Values estimated by a neural network for possibly hypothetical materials (not calculations).

Formula  Space group  Theory  Remark  Result
H6Ti2Zr  P4/mmm, no. 123  ML-r2SCAN meta-GGA  -  shear modulus G 58 GPa
Ag (001) in contact with Ti-terminated aluminium diboride-structured TiB2 (0001)  -  ML-r2SCAN+rVV10  this method failed a lab check  ideal work of separation 3.3 J m⁻²